Estimates, from a fitted model

Columns: ML-estimated Young's modulus [gigapascals]; ML-estimated thermal conductivity [W/(m K)]; ML-estimated coefficient of linear thermal expansion [10⁻⁶ K⁻¹]; ML-estimated melting point [K]; ML-estimated Debye temperature [K]
Ca₁₁Zr₂N₁₀: 120, 3.0, 12, 1881, 468
VCu₂Sn: 110, 15, 16, 1219, 259
Zn5Ga6: 90, 54, 21, 440, 305
Pd₀.₉₈Ag₀.₀₂: 130, 69, 12, 1788, 277
Ti₀.₈W₀.₂C: 502, 29, 7.7, 3234, 795
TiNb₄InN₄: 300, 12, 9, 2171, 482
Zr₂Mg₃C₄Br: 160, 12, 11, 1990, 468
B₉NNi: 400, 36, 6.6, 2089, 1028